According to ML-r2SCAN, crystalline MoZr on amorphous HfO2 with 7 O/nm² between them (remark: a learned potential made the glass; this method failed a lab check) has an effective work function of the metal on the dielectric of 3.6 eV.

At the ML-r2SCAN level, Pd3In on amorphous SiO2 (remark: a learned potential made the glass; this method failed a lab check) shows an effective work function of the metal on the dielectric of 4.5 eV.

At the ML-r2SCAN level, HfPd on amorphous HfO$_{2}$ (remark: a learned potential made the glass; this method failed a lab check) shows an effective work function of the metal on the dielectric of 3.6 eV.

At the ML-r2SCAN level, LaTi on amorphous SiO$_{2}$ (remark: a learned potential made the glass; this method failed a lab check) shows an effective work function of the metal on the dielectric of 3.1 eV.

At the ML-r2SCAN level, largely disordered AlAu on amorphous HfO$_{2}$, with 2 O/nm² at the interface (remark: a learned potential made the glass; this method failed a lab check) shows an effective work function of the metal on the dielectric of 3.7 eV.

At the ML-r2SCAN level, crystalline Nb$_{3}$Ta on amorphous HfO$_{2}$ (remark: a learned potential made the glass; this method failed a lab check) shows an effective work function of the metal on the dielectric of 3.8 eV.

According to ML-r2SCAN, Ta$_{3}$Pd on amorphous Al$_{2}$O$_{3}$ (remark: a learned potential made the glass; this method failed a lab check) has an effective work function of the metal on the dielectric of 4.0 eV.

At the ML-r2SCAN level, crystalline HfTaC$_{2}$ on amorphous ZrO$_{2}$ (remark: a learned potential made the glass; this method failed a lab check) shows an effective work function of the metal on the dielectric of 3.8 eV.

At the ML-r2SCAN level, crystalline HfPdC$_{2}$ on amorphous Al$_{2}$O$_{3}$, with 4.5 O/nm² at the interface (remark: a learned potential made the glass; this method failed a lab check) shows an effective work function of the metal on the dielectric of 4.1 eV.

At the ML-r2SCAN level, crystalline Nb$_{3}$Ti on amorphous HfO$_{2}$, with 2 O/nm² at the interface (remark: a learned potential made the glass; this method failed a lab check) shows an effective work function of the metal on the dielectric of 3.7 eV.

According to ML-r2SCAN, crystalline W$_{3}$ZrC$_{4}$ on amorphous SiO$_{2}$ (remark: a learned potential made the glass; this method failed a lab check) has an effective work function of the metal on the dielectric of 4.0 eV.

According to ML-r2SCAN, Si3Lu on amorphous Al2O3 (remark: a learned potential made the glass; this method failed a lab check) has an effective work function of the metal on the dielectric of 3.8 eV.

At the ML-r2SCAN level, NbY on amorphous HfO$_{2}$, with 2 O/nm² at the interface (remark: a learned potential made the glass; this method failed a lab check) shows an effective work function of the metal on the dielectric of 3.3 eV.

According to ML-r2SCAN, NbSi$_{3}$ on amorphous Al$_{2}$O$_{3}$, with 7 O/nm² at the interface (remark: a learned potential made the glass; this method failed a lab check) has an effective work function of the metal on the dielectric of 4.4 eV.

At the ML-r2SCAN level, crystalline NbN on amorphous HfSiO$_{4}$ (remark: a learned potential made the glass; this method failed a lab check) shows an effective work function of the metal on the dielectric of 3.9 eV.

At the ML-r2SCAN level, crystalline Zr$_{3}$TaN$_{4}$ on amorphous SiO$_{2}$ (remark: a learned potential made the glass; this method failed a lab check) shows an effective work function of the metal on the dielectric of 4.7 eV.

At the ML-r2SCAN level, V$_{3}$Mo on amorphous ZrO$_{2}$ (remark: a learned potential made the glass; this method failed a lab check) shows an effective work function of the metal on the dielectric of 3.9 eV.

At the ML-r2SCAN level, IrFe on amorphous SiO2 (remark: a learned potential made the glass; this method failed a lab check) shows an effective work function of the metal on the dielectric of 4.6 eV.

At the ML-r2SCAN level, Au$_{3}$Mn on amorphous HfO$_{2}$ (remark: a learned potential made the glass; this method failed a lab check) shows an effective work function of the metal on the dielectric of 4.6 eV.

According to ML-r2SCAN, Mg$_{3}$Ga on amorphous HfSiO$_{4}$, with 4.5 O/nm² at the interface (remark: a learned potential made the glass; this method failed a lab check) has an effective work function of the metal on the dielectric of 3.8 eV.

At the ML-r2SCAN level, Cu$_{3}$Al on amorphous HfO$_{2}$ (remark: a learned potential made the glass; this method failed a lab check) shows an effective work function of the metal on the dielectric of 3.9 eV.

According to ML-r2SCAN, crystalline MoTaN$_{2}$ on amorphous ZrO$_{2}$, with 7 O/nm² at the interface (remark: a learned potential made the glass; this method failed a lab check) has an effective work function of the metal on the dielectric of 5.0 eV.

At the ML-r2SCAN level, crystalline NiOs on amorphous ZrO2 with 4.5 O/nm² between them (remark: a learned potential made the glass; this method failed a lab check) shows an effective work function of the metal on the dielectric of 5.0 eV.

According to ML-r2SCAN, Sr$_{3}$Cd on amorphous HfO$_{2}$ (remark: a learned potential made the glass; this method failed a lab check) has an effective work function of the metal on the dielectric of 3.2 eV.